Compound  Symmetry  Functional  Largest thickness coupling k2 [%]
B₄Sb₃As  #215  ML-r²SCAN+rVV10 and r²SCAN  0.09
BaMn₃GeS₅  #6  ML-DFT-r2SCAN  2.19